Compound	Symmetry	Theory	Static dielectric constant κ
Ir$_{2}$S$_{3}$	Pbcn, no. 60	ML-r2SCAN and r2SCAN+rVV10	17.3
Sr$_{2}$LaO$_{3}$F	I-42m, no. 121	ML-DFT (r2SCAN)	19.9
LiGdO$_{2}$	P2$_{1}$/c, no. 14	ML-DFT (r2SCAN)	15.8
K2HgPdCl6	P21	ML-r2SCAN and r2SCAN+rVV10	7.0
ordered Mg$_{0.5}$Cd$_{0.5}$GeP$_{2}$	Pc, no. 7	ML-HSEsol	10.8
BaErCuS$_{3}$	Cmcm, no. 63	ML-DFT (r2SCAN)	14.4
Ca$_{3}$V$_{2}$O$_{8}$	R-3m, no. 166	ML-DFT (r2SCAN)	21.8
La$_{2}$O$_{2}$(CO$_{3}$)	Cmcm, no. 63	ML-DFT (r2SCAN)	15.0
CaPO$_{2}$F$_{2}$	I4/m, no. 87	ML-r2SCAN and r2SCAN+rVV10	6.7
MnSiHgSe$_{4}$	Pc, no. 7	ML-r2SCAN and r2SCAN+rVV10	12.1
Ca$_{2}$ZnUO$_{6}$	Fm-3m, no. 225	ML-r2SCAN+U, with HSE06's ε∞	21.1
AcSiO3F	P-62c	ML-DFT (r2SCAN)	11.0